Estimated by a model fitted to DFT

According to estimated r²SCAN+rVV10, YGa2(10-11) (P6/mmm) grown on ZrNi3(10-10) (P6_3/mmc) has an ideal work of separation (W_sep) of 3.28 J m-2.
According to estimated r²SCAN+rVV10, CaGeN2(100) (I-42d) grown on KErTe2(10-11) (R-3m) has an ideal work of separation (W_sep) of 0.85 J m-2.
At the estimated r²SCAN+rVV10 level, Pm-3m HfRu(100) on Fm-3m PbTe(100) (remark: this method failed a lab check: work of separation) shows an ideal work of separation (W_sep) of 2.49 J m-2.
According to estimated r²SCAN+rVV10, Cu(001) on Al-ended Ta2AlC(0001) (211 MAX structure) (remark: this method has passed no lab check, and failed one on pairs that react) has a separation work of 3.57 J m-2.
At the estimated r²SCAN+rVV10 level, RbSmO2(0001) (R-3m) grown on GeTe(111) (Fm-3m) shows an ideal work of separation (W_sep) of 0.44 J m-2.
According to estimated r²SCAN+rVV10, TiN(100) (Fm-3m) grown on Tb(10-10) (P6_3/mmc) has an ideal work of separation (W_sep) of 2.27 J m-2.
At the estimated r²SCAN+rVV10 level, rhombohedral MoB2-structured MoB2(01−12) covered by AgMg(110) (remark: this method has passed no lab check, and failed one on pairs that react) shows a separation work of 2.51 J m-2.
At the estimated r²SCAN+rVV10 level, Ga2Se3(010) (Cc) grown on HgCdTe2(001) (P-4m2) [zincblende (100)] shows an ideal work of separation (W_sep) of 0.29 J m-2.
At the estimated r²SCAN+rVV10 level, LaSF(101) (P4/nmm) grown on Ba2ZrO4(110) (I4/mmm) shows an ideal work of separation (W_sep) of 1.13 J m-2.
At the estimated r²SCAN+rVV10 level, LaPt2(110) (Fd-3m) grown on NbB(001) (Cmcm) shows an ideal work of separation (W_sep) of 3.71 J m-2.
According to estimated r²SCAN+rVV10, Cu(001) on SrMoO4(112) (scheelite structure) (remark: this method failed a lab check: a work of adhesion's change between two substrates) has a separation work of 0.83 J m-2.
According to estimated r²SCAN+rVV10, I4/mcm Co2B(101) on P63/mmc Cr2AlC(0001) has an ideal work of separation (W_sep) of 5.49 J m-2.
According to estimated r²SCAN+rVV10, Mo5Si3(100) (I4/mcm) grown on Xe(100) (Fm-3m) (remark: this method failed a lab check: work of separation) has an ideal work of separation (W_sep) of 0.34 J m-2.
According to estimated r²SCAN+rVV10, PtGe(001) (Pnma) grown on PdGe(011) (Pnma) has an ideal work of separation (W_sep) of 2.46 J m-2.
At the estimated r²SCAN+rVV10 level, C(100) (Fd-3m) grown on Ba2TiO4(10-1) (P2_1/c) shows an ideal work of separation (W_sep) of 2.34 J m-2.
According to estimated r²SCAN+rVV10, YbHg(110) (Pm-3m) grown on NbIr3(100) (Pm-3m) has an ideal work of separation (W_sep) of 3.34 J m-2.